Surrogate-model predictions

Task: estimate the ML-estimated r²SCAN+rVV10 result for SrSb2O6(10-11) [P-31m] covered by MoO2(100) [P4_2/mnm] (remark: this method failed a lab check: work of separation).
Answer: ideal work of separation 1.2 J/m^2

Q: What does ML-estimated r²SCAN+rVV10 give for SnF3(111) [Fm-3m] covered by PdCoO2(0001) [R-3m] (remark: this method failed a lab check: work of separation)?
A: The ideal work of separation is 1.6 J/m^2.

Q: What does ML-estimated r²SCAN+rVV10 give for Bi2O2Se(101) [I4/mmm] covered by AuZn(110) [Pm-3m] (remark: this method failed a lab check: work of separation)?
A: The ideal work of separation is 0.8 J/m^2.

Task: estimate the ML-estimated r²SCAN+rVV10 result for LaN(100) [Fm-3m] covered by CoO(100) [Fm-3m].
Answer: ideal work of separation 1.2 J/m^2

Q: What does ML-estimated r²SCAN+rVV10 give for MgI2(0001) [P-3m1] covered by Cu2ZnSiTe4(110) [I-42m]?
A: The ideal work of separation is 0.1 J/m^2.

Q: What does ML-estimated r²SCAN+rVV10 give for P-6m2 TaN(10-10) on P-62m CaAgAs(10-10) (remark: this method failed a lab check: work of separation)?
A: The ideal work of separation is 1.1 J/m^2.

Q: What does ML-estimated r²SCAN+rVV10 give for P-3m1 Ti2O(0001) on Cmc21 BaZnF4(110) (remark: this method failed a lab check: work of separation)?
A: The ideal work of separation is 2.3 J/m^2.

Q: What does ML-estimated r²SCAN+rVV10 give for BaNb4O6(001) [P4/mmm] covered by AuSn4(010) [Ccce]?
A: The ideal work of separation is 0.8 J/m^2.

Task: estimate the ML-estimated r²SCAN+rVV10 result for Mo2B(001) [I4/mcm] covered by MnSb(10-10) [P6_3/mmc].
Answer: ideal work of separation 3.2 J/m^2

Q: What does ML-estimated r²SCAN+rVV10 give for K2O(111) [Fm-3m] covered by BaCl2(001) [Pnma]?
A: The ideal work of separation is 0.8 J/m^2.

Task: estimate the ML-estimated r²SCAN+rVV10 result for Fm-3m Li2Te(110) on Pnma PbCl2(100).
Answer: ideal work of separation 0.5 J/m^2

Q: What does ML-estimated r²SCAN+rVV10 give for R-3m PdCoO2(0001) on I41md NbAs(001)?
A: The ideal work of separation is 5.4 J/m^2.